1. film of VB2(10-12) on In4Sn3O12(01-1): ML-r2SCAN+rVV10 with HSE06 band edges (remark: this method failed a lab check) φBn -0.54 eV